Estimated by a model fitted to DFT

| Compound | Space group | Case | Functional | Result |
|---|---|---|---|---|
| 2H-MoS2 | - | Be on Mo's site next to N on S's site | ML-estimated HSE06 | binding energy (positive if they attract) (Fermi level at mid-gap) -0.18 eV |
| anatase TiO2 | - | single Te atom replacing O with a single Zr atom replacing Ti as its nearest neighbour | ML-estimated HSE06 | fixed-charge binding energy (q = +8) -0.04 eV |
| h-BN | P63/mmc | substitutional Si on the B site adjacent to P occupying one N site | ML-HSE06 | binding energy of the pair in charge state 0 0.5 eV |
| GaSb-I | - | interstitial K as a nearest neighbour of the V_Sb defect | ML-estimated HSE06 | energy lowering upon pairing, v_Sb(-1) + K_i(+1) → v_Sb–K_i(0) 0.87 eV |